# Values estimated by a neural network for possibly hypothetical materials (not calculations)

ML-r2SCAN with HSE06's shift run on amorphous Ge10Se36S54 (at.%) (remark: a learned potential made the glass; this method failed a lab check) finished: estimated Tauc band gap = 1.98 eV
ML-r2SCAN with HSE06's shift run on amorphous Na67Hf33 oxynitride with 41% N (remark: a learned potential made the glass; this method failed a lab check) finished: estimated Tauc band gap = 3.04 eV